* orthorhombic Be2TeSe in Pna2_1, Te-site Cl: an ML model of the study of a defect (r2SCAN+rVV10, against HSE06's band edges, with one trapped carrier's self-interaction removed) (remark: further charges may be stable) defect's formation energy in mid-gap, under the growth that favours it 1.48 eV
* monoclinic GeS2 in P2_1/c, S vacancy, at the allowed chemical potentials that minimize its formation energy: ML-r2SCAN+rVV10 with HSE06 band edges (remark: further charges may be stable) formation energy with Fermi level in mid gap 0.83 eV
* monoclinic Al4GeO8 in C2/m, O-site Cl, at the allowed chemical potentials that minimize its formation energy: ML-r2SCAN with HSE06 band edges (remark: further charges may be stable) formation energy with Fermi level in mid gap 1.80 eV
* orthorhombic Zr3N4, Zr-site Co: an ML model of the study of a defect (r2SCAN, against HSE06's band edges) (remark: further charges may be stable) defect's formation energy in mid-gap, under the growth that favours it 3.28 eV